Estimated by a model fitted to DFT

When an arsenic atom occupying a hafnium lattice site paired with the copper interstitial (As_Hf–Cu_i) in baddeleyite-type HfO2 is calculated with surrogate DFT-HSE06 (remark: shallow levels aren't counted), the transition level above valence band (-2/-4) is 5.33 eV. We ran estimated DFT-HSE06 on substitutional nitrogen paired with the chromium interstitial (N_Si–Cr_i) in Si and found that its binding energy (positive if they attract) (Fermi level at the conduction band's bottom) is 1.89 eV. We ran ML-DFT-r2SCAN on Re_i diffusion in zircon-type ZrSiO4 (net charge 0) and found that its migration barrier is 1.05 eV. When the fluorine interstitial paired with the potassium interstitial (F_i–K_i) in 4H-SiC is calculated with ML-DFT-HSE06, the binding energy (positive if they attract) (Fermi level at the conduction band's bottom) is 0.88 eV. We ran surrogate DFT-HSE06 on an iodine atom occupying a nitrogen lattice site paired with the beryllium interstitial (I_N–Be_i) in β-Si3N4 (space group P63/m, #176) and found that its binding energy (positive if they attract) (I_N(-2) + Be_i(0) → I_N–Be_i(-2)) is 1.57 eV. We ran estimated DFT-HSE06 on an aluminum atom occupying a boron lattice site paired with a fluorine atom occupying a nitrogen lattice site (Al_B–F_N) in h-BN and found that its binding energy (positive if they attract) (between neutral defects) is 2.58 eV. We ran ML-estimated DFT-HSE06 on an yttrium atom occupying an aluminum lattice site paired with a zinc atom occupying an aluminum lattice site (Y_Al–Zn_Al) in rhombohedral perovskite LaAlO3 (remark: shallow levels aren't counted) and found that its transition level above valence band (0/-1) is 0.71 eV. We ran surrogate DFT-r2SCAN on Cu_i diffusion in anatase TiO2 (triply positive) and found that its migration barrier is 1.1 eV. When P_i diffusion in cuprite Cu2O (net charge +5) is calculated with estimated DFT-r2SCAN, the migration barrier is 1.81 eV. When a Na dopant on a Sc site neighboring a W dopant on a Sc site in cubic Sc2O3 is calculated with ML-predicted DFT-HSE06, the binding energy (positive if they attract) (Fermi level at mid-gap) is 1.3 eV. When a gallium-on-arsenic antisite defect paired with a niobium atom occupying a gallium lattice site (Ga_As–Nb_Ga) in gallium arsenide (GaAs) is calculated with estimated DFT-HSE06, the binding energy (positive if they attract) (Ga_As(-2) + Nb_Ga(0) → Ga_As–Nb_Ga(-2)) is 0.63 eV. When a niobium atom occupying a gallium lattice site paired with a niobium atom occupying a gallium lattice site (Nb_Ga–Nb_Ga) in beta-Ga2O3 (space group C2/m, #12) is calculated with ML-estimated DFT-HSE06, the binding energy (positive if they attract) (Nb_Ga(0) + Nb_Ga(+1) → Nb_Ga–Nb_Ga(+1)) is 0.36 eV. We ran surrogate DFT-HSE06 on a niobium atom occupying a zinc lattice site paired with a selenium atom occupying an oxygen lattice site (Nb_Zn–Se_O) in indium gallium zinc oxide (InGaZnO4) (space group P2/m, #10) (an ordered alloy) (remark: shallow levels aren't counted) and found that its transition level above valence band (+5/+3) is 0.24 eV. We ran surrogate DFT-HSE06 on B on Al's site next to interstitial Li in wurtzite AlN (space group P63mc) (remark: shallow levels aren't counted) and found that its transition level above valence band (+2/+1) is 0.05 eV. When Ca on In's site next to interstitial O in bixbyite In2O3 (space group Ia-3) is calculated with ML-predicted DFT-HSE06 (remark: shallow levels aren't counted), the transition level above valence band (+2/+1) is 0.18 eV. We ran ML-DFT-r2SCAN on Ge_i diffusion in corundum Al2O3 (doubly negative) and found that its migration barrier is 1.79 eV. We ran ML-estimated DFT-HSE06 on a nickel atom occupying a gallium lattice site paired with a silicon atom occupying a gallium lattice site (Ni_Ga–Si_Ga) in gallium nitride (GaN) (remark: shallow levels aren't counted) and found that its transition level below conduction band (+1/0) is 2.71 eV. We ran ML-estimated DFT-r2SCAN on Zr migration by the vacancy mechanism in BAs (space group F-43m) (zinc-blende, on B's site, paired with a vacancy of B, charge -1) and found that its migration barrier is 3.57 eV. When a chlorine atom occupying a sulfur lattice site paired with a scandium atom occupying a zinc lattice site (Cl_S–Sc_Zn) in zinc-blende ZnS is calculated with ML-estimated DFT-HSE06 (remark: shallow levels aren't counted), the transition level above valence band (+1/0) is 2.56 eV. When a magnesium atom occupying a beryllium lattice site paired with a tellurium atom occupying an oxygen lattice site (Mg_Be–Te_O) in bromellite (BeO) is calculated with ML-estimated DFT-HSE06, the binding energy (positive if they attract) (between neutral defects) is 0.44 eV. When a fluorine atom occupying an oxygen lattice site paired with an indium atom occupying a zirconium lattice site (F_O–In_Zr) in monoclinic ZrO2 is calculated with ML-estimated DFT-HSE06 (remark: shallow levels aren't counted), the transition level above valence band (+1/0) is 0.34 eV. We ran ML-estimated DFT-HSE06 on Fe on Mo's site next to a vacancy of S in 2H-MoS2 (space group P63/mmc) and found that its binding energy (positive if they attract) (Fe_Mo(0) + v_S(-1) → Fe_Mo–v_S(-1)) is 0.14 eV. We ran ML-DFT-HSE06 on a sulfur atom occupying an oxygen lattice site paired with the fluorine interstitial (S_O–F_i) in zinc oxide (ZnO) and found that its binding energy (positive if they attract) (between neutral defects) is 0.41 eV. We ran estimated DFT-HSE06 on a strontium atom occupying a magnesium lattice site paired with a missing oxygen atom (Sr_Mg–v_O) in magnesium oxide (MgO) (remark: shallow levels aren't counted) and found that its transition level above valence band (+2/+1) is 2.66 eV.